compound  space group  system  theory  remark  result
amorphous Al48Mg37Si15 oxide  -  -  ML-r2SCAN  a learned potential made the glass  estimated energy gap including band tails 3.94 eV
Cu2MgSiTe4  I-42m, tetragonal  Se interstitial (Se_{i})  an ML model of the study of a defect (r2SCAN+rVV10, against HSE06's band edges)  further charges may be stable  energy of formation of the defect with the Fermi energy at the gap centre, in the growth limit that favours it 2.32 eV
non-crystalline Mg-La-Si-O-N (cation ratio Mg:La:Si = 52:41:7, N/(N+O) = 0.15)  -  -  ML-r2SCAN  a learned potential made the glass  static dielectric constant ε<sub>0</sub> 18.7
Gd4PdAu12  Im-3m  (211) surface  ML-r2SCAN  -  surface energy per unit area 1.06 J m⁻²
Cd3BeS4  P-43m  (100) surface, from the bulk band edges  ML-HSE06  -  E<sub>vac</sub> − E<sub>VBM</sub> 6.11 eV
CaPb<sub>3</sub> deposited on O-terminated diamond (110)  -  -  ML-r2SCAN  -  γ<sub>int</sub> 0.05 J m⁻²
V2ZnAl  P4/mmm  (001) surface  ML-r2SCAN+rVV10  -  E<sub>vac</sub> − E<sub>F</sub> 4.13 eV
In  I4/mmm  dilute Se solute  ML-r2SCAN  -  E<sub>sol</sub> relative to the pure solute element -0.08 eV
orthorhombic dimolybdenum carbide (101) on top of tetragonal barium titanate (100)  -  -  ML-r2SCAN+rVV10  this method failed a lab check  work of separation 2.65 J m⁻²
LaMoC<sub>2</sub>  C2/m  -  ML-r2SCAN+rVV10  -  estimated electronic band gap 0.00 eV
ω-hafnium  -  dilute-limit Si incorporation  ML-r2SCAN  -  E<sub>sol</sub> relative to the pure solute element -0.58 eV
Sr<sub>3</sub>Se<sub>4</sub>  Pbam  -  ML-HSE06  -  estimated electronic band gap 2.02 eV